Surrogate-model predictions

At the ML-r2SCAN+rVV10 level, a film of tetragonal MoSi2(101) on tetragonal NbAs(001) shows an interfacial work of separation of 4.03 J m⁻².
According to ML-r2SCAN+rVV10, a film of hexagonal C(0001) on hexagonal TaGe2(0001) has an interfacial work of separation of 0.71 J m⁻².
At the ML-r2SCAN+rVV10 level, a film of monoclinic Ta2Se3(10-1) on hexagonal SrP(10-10) (remark: this method failed a lab check: work of separation) shows an interfacial work of separation of 0.89 J m⁻².
According to ML-r2SCAN+rVV10, a film of tetragonal NbRu(111) on tetragonal WSi2(001) has an interfacial work of separation of 4.88 J m⁻².
At the ML-r2SCAN+rVV10 level, a film of orthorhombic Ta3S2(010) on hexagonal Zr2InN(0001) shows an interfacial work of separation of 2.32 J m⁻².
According to ML-r2SCAN+rVV10, P-6m2 LiPd(0001) on P63/mmc Dy(10-10) has an interfacial work of separation of 3.07 J m⁻².
According to ML-r2SCAN+rVV10, P63/mmc Cr2AlC(0001) on Pm-3m ScPt3(100) has an interfacial work of separation of 5.27 J m⁻².
According to ML-r2SCAN+rVV10, a film of tetragonal MgGeP2(001) on hexagonal SrCuAs(10-10) has an interfacial work of separation of 1.44 J m⁻².
At the ML-r2SCAN+rVV10 level, Ca(111) on LaInO3(010) (orthorhombic perovskite structure) (remark: this method failed a lab check: a work of adhesion's change between two substrates) shows an interfacial work of separation of 3.53 J m⁻².
At the ML-r2SCAN+rVV10 level, a film of tetragonal HgI2(001) on tetragonal MnF2(100) shows an interfacial work of separation of 0.2 J m⁻².
According to ML-r2SCAN+rVV10, a film of orthorhombic CoGe2(110) on tetragonal GeO2(110) (remark: this method failed a lab check: work of separation) has an interfacial work of separation of 1.4 J m⁻².
At the ML-r2SCAN+rVV10 level, Im-3m W(100) on P21/m Ir4Si5(100) shows an interfacial work of separation of 4.76 J m⁻².
According to ML-r2SCAN+rVV10, a film of hexagonal Ti(10-10) on cubic BeTe(110) (remark: this method failed a lab check: work of separation) has an interfacial work of separation of 2.05 J m⁻².
At the ML-r2SCAN+rVV10 level, a film of tetragonal NbAs(001) on trigonal Sm2O2S(0001) (remark: this method failed a lab check: work of separation) shows an interfacial work of separation of 2.51 J m⁻².
According to ML-r2SCAN+rVV10, Cu(111) in contact with V-ended SrVO3(001) (cubic perovskite type) (remark: this method has passed no lab check, and failed one on pairs that react) has an interfacial work of separation of 1.31 J m⁻².
According to ML-r2SCAN+rVV10, a film of hexagonal BaAgP(0001) on rhombohedral ZnGeO3(0001) has an interfacial work of separation of 1.04 J m⁻².
At the ML-r2SCAN+rVV10 level, a film of orthorhombic V2B3(010) on cubic LuIr2(110) shows an interfacial work of separation of 5.04 J m⁻².
At the ML-r2SCAN+rVV10 level, a film of hexagonal MnAs(10-10) on rhombohedral MoS2(0001) (remark: this method failed a lab check: work of separation) shows an interfacial work of separation of 0.31 J m⁻².
According to ML-r2SCAN+rVV10, Pa-3 RuTe2(110) on F-43m ZnS(110) has an interfacial work of separation of 0.65 J m⁻².
At the ML-r2SCAN+rVV10 level, a film of orthorhombic NiGe(011) on hexagonal Pt2B(0001) shows an interfacial work of separation of 2.94 J m⁻².
At the ML-r2SCAN+rVV10 level, P63/mmc V2AlC(0001) on Cmc21 Ge2ON2(010) (remark: this method failed a lab check: work of separation) shows an interfacial work of separation of 3.82 J m⁻².
At the ML-r2SCAN+rVV10 level, Fm-3m Pd(100) on Fd-3m TiW(100) [bcc (100)] shows an interfacial work of separation of 5.22 J m⁻².
According to ML-r2SCAN+rVV10, a film of cubic MgAu(111) on cubic PrCd(111) has an interfacial work of separation of 2.19 J m⁻².
According to ML-r2SCAN+rVV10, a film of cubic SrS(100) on cubic CaSe(100) has an interfacial work of separation of 1.09 J m⁻².